SrRu2O6 (P-31m) | ML-r²SCAN | average linear thermal expansivity at T = 300 K: 5.2 10⁻⁶/K
NbFe<sub>5</sub>BiAs (Fm-3m) | ML-r2SCAN, quasi-harmonic to first order | r²SCAN orientation-averaged coefficient of linear thermal expansion at 300 K: 13.4 10⁻⁶/K
ordered CdSe<sub>0.2</sub>S<sub>0.8</sub> (Cmc2<sub>1</sub>) | ML-r2SCAN, quasi-harmonic to first order | r²SCAN orientation-averaged coefficient of linear thermal expansion at 300 K: 4.1 10⁻⁶/K
Gd<sub>2</sub>Mg<sub>2</sub>O<sub>5</sub> (R-3m) | ML-r2SCAN+U | average linear thermal expansivity at T = 300 K: 9.7 10⁻⁶/K
La<sub>2</sub>CuInSe<sub>5</sub> (Pnma) | ML-r2SCAN+rVV10, quasi-harmonic to first order | r²SCAN orientation-averaged coefficient of linear thermal expansion at 300 K: 13.6 10⁻⁶/K
CeAsO (I4/mmm) | ML-r2SCAN+U | average linear thermal expansivity at T = 300 K: 13.8 10⁻⁶/K
LaGe<sub>2</sub>BRu<sub>4</sub>CN (Cmcm) | ML-r2SCAN, quasi-harmonic to first order | r²SCAN orientation-averaged coefficient of linear thermal expansion at 300 K: 7.0 10⁻⁶/K
Ac<sub>4</sub>Be<sub>3</sub>As<sub>2</sub>O<sub>14</sub> (P4<sub>3</sub>32) | ML-r²SCAN | average linear thermal expansivity at T = 300 K: 7.6 10⁻⁶/K
AgCu2InS4 (I-42m) | ML-r²SCAN | average linear thermal expansivity at T = 300 K: 7.8 10⁻⁶/K
Cu<sub>4</sub>MgGa<sub>2</sub> (Cmcm) | ML-r2SCAN, quasi-harmonic to first order | r²SCAN orientation-averaged coefficient of linear thermal expansion at 300 K: 18.9 10⁻⁶/K
Bi3Si (Pmmn) | ML-r2SCAN, quasi-harmonic to first order | r²SCAN orientation-averaged coefficient of linear thermal expansion at 300 K: 16.8 10⁻⁶/K
CaY2Se4 (P2/m) | ML-r2SCAN+rVV10 | average linear thermal expansivity at T = 300 K: 11.3 10⁻⁶/K
Li2GeN2 (I-42d) | ML-r²SCAN | average linear thermal expansivity at T = 300 K: 12.2 10⁻⁶/K
Ta2Ti3Mn3Fe2C10 (R-3m) | ML-r2SCAN, quasi-harmonic to first order | r²SCAN orientation-averaged coefficient of linear thermal expansion at 300 K: 6.6 10⁻⁶/K
molybdenum diboride (MoB<sub>2</sub>) (P6<sub>3</sub>/mmc) | ML-r²SCAN | average linear thermal expansivity at T = 300 K: 4.9 10⁻⁶/K
Ti<sub>3</sub>Si<sub>5</sub>TcO<sub>18</sub> (Amm2) | ML-r2SCAN, quasi-harmonic to first order | r²SCAN orientation-averaged coefficient of linear thermal expansion at 300 K: 1.8 10⁻⁶/K
Y<sub>3</sub>HfSbW<sub>3</sub>C<sub>5</sub> (P4/mmm) | ML-r2SCAN, quasi-harmonic to first order | r²SCAN orientation-averaged coefficient of linear thermal expansion at 300 K: 6.3 10⁻⁶/K
Ca<sub>2</sub>La<sub>3</sub>Fe<sub>5</sub>Si<sub>6</sub>Ge<sub>4</sub> (C2/m) | ML-r2SCAN, quasi-harmonic to first order | r²SCAN orientation-averaged coefficient of linear thermal expansion at 300 K: 11.6 10⁻⁶/K
HoIr2Al (Pmmn) | ML-r2SCAN, quasi-harmonic to first order | r²SCAN orientation-averaged coefficient of linear thermal expansion at 300 K: 8.1 10⁻⁶/K
CoGaO<sub>3</sub> (P6<sub>3</sub>/m) | ML-r2SCAN, quasi-harmonic to first order | r²SCAN orientation-averaged coefficient of linear thermal expansion at 300 K: 4.3 10⁻⁶/K
ordered ZrSn<sub>0.125</sub>Ge<sub>0.875</sub> (P2<sub>1</sub>) | ML-r2SCAN, quasi-harmonic to first order | r²SCAN orientation-averaged coefficient of linear thermal expansion at 300 K: 9.3 10⁻⁶/K
Hf<sub>2</sub>TlSi<sub>2</sub>Sb<sub>2</sub> (I4/mmm) | ML-r2SCAN, quasi-harmonic to first order | r²SCAN orientation-averaged coefficient of linear thermal expansion at 300 K: 13.6 10⁻⁶/K
Dy<sub>2</sub>Ru<sub>5</sub>PdB<sub>2</sub> (P4/mbm) | ML-r2SCAN, quasi-harmonic to first order | r²SCAN orientation-averaged coefficient of linear thermal expansion at 300 K: 8.6 10⁻⁶/K
hafnium monoboride (HfB) (Cmcm) | ML-r2SCAN+rVV10, quasi-harmonic to first order | r²SCAN orientation-averaged coefficient of linear thermal expansion at 300 K: 5.8 10⁻⁶/K
Ca<sub>3</sub>FeRhO<sub>6</sub> (P2<sub>1</sub>) | ML-r²SCAN | average linear thermal expansivity at T = 300 K: 11.0 10⁻⁶/K
HfAl<sub>4</sub>C<sub>4</sub> (P-3m1) | ML-r2SCAN, quasi-harmonic to first order | r²SCAN orientation-averaged coefficient of linear thermal expansion at 300 K: 5.9 10⁻⁶/K
Sr<sub>6</sub>Al<sub>2</sub>As<sub>3</sub>P<sub>3</sub> (Pm) | ML-r2SCAN+rVV10 | average linear thermal expansivity at T = 300 K: 11.9 10⁻⁶/K
TiIrAsO<sub>6</sub> (P-3m1) | ML-r2SCAN, quasi-harmonic to first order | r²SCAN orientation-averaged coefficient of linear thermal expansion at 300 K: 6.0 10⁻⁶/K
Ca4IrO6 (P-31c) | ML-r²SCAN | average linear thermal expansivity at T = 300 K: 11.6 10⁻⁶/K
CsLaSeS (R3m) | ML-r2SCAN+rVV10, quasi-harmonic to first order | r²SCAN orientation-averaged coefficient of linear thermal expansion at 300 K: 14.2 10⁻⁶/K
Ca(IO3)2 (P21/c) | ML-r²SCAN | average linear thermal expansivity at T = 300 K: 15.9 10⁻⁶/K
AgScS<sub>2</sub> (P-3m1) | ML-r2SCAN+rVV10, quasi-harmonic to first order | r²SCAN orientation-averaged coefficient of linear thermal expansion at 300 K: 17.4 10⁻⁶/K